Machine-learning estimates, not calculations

Al(111)/CoSi2(110) interface by ML-r2SCAN+rVV10 → work of separation 2.7 J/m²